# Properties predicted by machine learning for known or invented materials (not calculations)

1. (11-22) RbNaCdSe<sub>2</sub> surface (#156): ML-r²SCAN+rVV10 ionization potential (IP) 4.04 eV
2. orthorhombic SrHfO<sub>3</sub> (010)/cubic TaC (100) junction, fit 2: ML-r²SCAN+rVV10 (remark: this method failed a lab check) separation work 2.03 J m⁻²
3. glassy Si-Sb-Se-As (18 at.% Sb, 10 at.% Se and 4 at.% As, balance Si): an ML model of a learned potential mass per unit volume 4.11 g/cm³
4. (10-10) Ba<sub>2</sub>(NO<sub>3</sub>)(OLi)<sub>3</sub> surface (#189), from the bulk band edges: ML-HSE06 ionization potential (IP) 4.62 eV
5. AgMg(110) on ZrO2(110) (polar orthorhombic hafnia structure): ML-r²SCAN+rVV10 with HSE06 band edges Φ<sub>Bn</sub> 1.37 eV
6. Hf (0001) bonded to VN (001): ML-r²SCAN+rVV10 (remark: this method failed a lab check) ideal work of separation (W<sub>sep</sub>) 3.32 J m⁻²
7. HgNi<sub>2</sub>Sn (#225): ML-PBEsol+SOC room-temperature resistivity 14.5 micro-ohm cm
8. (101) RbInO surface (#139), from the bulk band edges: ML-HSE06 ionization potential (IP) 2.78 eV
9. (11-26) Dy<sub>3</sub>Ir<sub>7</sub>B<sub>2</sub> surface (#166): ML-r²SCAN work function Φ 4.14 eV
10. Ba<sub>5</sub>AlI<sub>4</sub> (#87): ML-r²SCAN bulk modulus B<sub>0</sub> 19.8 GPa
11. KLiSiSeO<sub>6</sub> (#2): ML-r²SCAN ΔH<sub>f</sub> -1.89 eV per atom
12. (100) Zr<sub>3</sub>Ga<sub>2</sub>Sb surface (#57): an ML model of the study of adsorption in HSE06 (starting from r²SCAN+rVV10's structures) hybrid-DFT (HSE06) adsorption energy for *O -2.11 eV
13. La/a-SiO<sub>2</sub>: ML-r²SCAN (remark: a learned potential made the glass; this method failed a lab check) effective work function 3.18 eV
14. PaP2O6F2 (P-3m1), (10-12) surface: ML-r²SCAN ionization potential (IP) 4.77 eV
15. K<sub>2</sub>SiAs<sub>2</sub> (#72): ML-r²SCAN r2SCAN electronic dielectric constant 5.62
16. Cs2Th2Tl2Te3Se3 (Pnma), (100) surface: ML-r²SCAN+rVV10 ionization potential (IP) 3.95 eV
17. glassy S-Ge-Se (30 at.% Ge and 21 at.% Se, balance S): ML-r²SCAN+D3 (remark: a learned potential made the glass) ΔE<sub>f</sub> -0.22 eV per atom
18. Rb<sub>2</sub>Ba(H<sub>2</sub>P<sub>2</sub>O<sub>7</sub>)<sub>2</sub>·2H<sub>2</sub>O (#2): ML-r²SCAN effective mass of electrons 0.51 mₑ
19. amorphous SiO<sub>2</sub>/HfO<sub>2</sub> with a mixed-oxide dipole layer (50% Ca, 50% La): ML-r²SCAN (remark: a learned potential made the glass; this method failed a lab check; the HfO2 is largely crystalline) Vth change -0.789 V
20. AgVO2F2 (P21/m), (013) surface: ML-r²SCAN surface energy per unit area 0.30 J m⁻²
21. InAs (100) contacted by Zr<sub>2</sub>Cu: ML-r²SCAN areal energy density of the interface -0.84 J m⁻²
22. ZnO (0001) contacted by MgAu: ML-r²SCAN with HSE06 band edges (remark: this method failed a lab check) Φ<sub>Bn</sub> -0.36 eV
23. amorphous Ga10Te84In6: ML-r²SCAN+rVV10 (remark: a learned potential made the glass) Young's modulus 21.3 GPa
24. junction between BaHf<sub>0.5</sub>Ge<sub>0.5</sub>O<sub>3</sub> and Ca<sub>0.5</sub>Pb<sub>0.5</sub>Sn<sub>0.5</sub>Ti<sub>0.5</sub>O<sub>3</sub> on PbHfO<sub>3</sub>(001): an ML model of a dielectric-dependent hybrid+SOC (remark: this method failed a lab check) E<sub>c</sub>(Ca<sub>0.5</sub>Pb<sub>0.5</sub>Sn<sub>0.5</sub>Ti<sub>0.5</sub>O<sub>3</sub>) - E<sub>c</sub>(BaHf<sub>0.5</sub>Ge<sub>0.5</sub>O<sub>3</sub>) -1.77 eV